Estimates from a network trained on simulations for real and hypothetical materials (not first-principles results):

[ML-r2SCAN+rVV10 with HSE06 band edges] trigonal barium zincate (0001) grown on cubic calcium telluride (100): valence band discontinuity ΔEv (positive if higher in BaZnO₂) = -1.91 eV
[ML-r2SCAN] RbCsGeO₃ [R3c, rhombohedral]: effective hole mass = 12.9 m₀
[ML-r2SCAN] Cd₄TeSeS₂(11-20) slab [R-3, rhombohedral]: surface energy = 0.29 J/m²
[ML-r2SCAN] amorphous silicon zirconium oxynitride (Zr/(Si+Zr) = 0.07, N/(N+O) = 0.4) (remark: a learned potential made the glass): zero-frequency dielectric constant = 6.48
[ML-r2SCAN] pentatantalum trisilicide/zinc selenide (001): specific interface energy γi = 1.33 J/m²
[ML-r2SCAN with HSE06's shift] a-Se₀.₅₄Ge₀.₂₄In₀.₁₈Si₀.₀₄ (remark: a learned potential made the glass; this method failed a lab check): estimated optical band gap Eg from the Tauc plot = 0.95 eV
[ML-r2SCAN+rVV10 with HSE06 band edges] cubic zinc selenide (110) grown on orthorhombic phosphorus pentoxide (100): valence band discontinuity ΔEv (positive if higher in ZnSe) = 5.29 eV
[ML-r2SCAN+rVV10 with HSE06 band edges] osmium (10-10)/ML titanium trisulfide contact (remark: this method failed a lab check): electron barrier height = 0.08 eV
[ML-r2SCAN+rVV10 with HSE06 band edges] vanadium ditelluride/ML bismuth oxychloride contact (remark: this method failed a lab check): electron barrier height = 0.18 eV
[an ML model of the study of a defect (r2SCAN, against HSE06's band edges)] Zr₂ON₂ [C2/m, monoclinic], Rh_{Zr} defect (remark: further charges may be stable): energy of formation of the defect with the Fermi energy at the gap centre, in the growth limit that favours it = 3.93 eV
[ML-r2SCAN+rVV10 with HSE06 band edges] orthorhombic strontium zinc oxide (001) grown on rhombohedral RbHoO₂ (0001) (remark: 4f levels left out): valence band discontinuity ΔEv (positive if higher in SrZnO₂) = -3.05 eV
[ML-PBEsol] CuFe₆Si [Pm-3, cubic]: compression modulus = 202 GPa
[ML-r2SCAN with hybrid band edges] amorphous Mg₀.₉Pr₀.₁O₀.₆₄N₀.₂₇/ML molybdenum disulfide heterojunction (remark: a learned potential made the glass; this method failed a lab check; 4f levels left out): ΔEc (barrier for electrons) = 2.03 eV
[ML-r2SCAN+rVV10] Sn₃RaBa₃GeF₂₄ [C2/c, monoclinic] (remark: without LO-TO splitting): maximum zone-center phonon frequency (no LO-TO splitting) = 645 1/cm
[ML-r2SCAN+rVV10] Bi (bismuth) [C2/m, monoclinic], dilute-limit Ga incorporation: enthalpy of dissolution of the solute from its elemental form = 0.42 eV
[ML-r2SCAN] TaMgO₃(001) slab [I-4m2, tetragonal]: surface energy = 1.04 J/m²